cubic ScF₃(100)/rock-salt MgO(100) heterointerface | ML-r2SCAN+rVV10 with HSE06 band edges | valence offset (film less substrate) -4.5 eV
TaBa₃KO₆ (space group R-3c, No. 167) | ML-HSE | electronic permittivity 3.6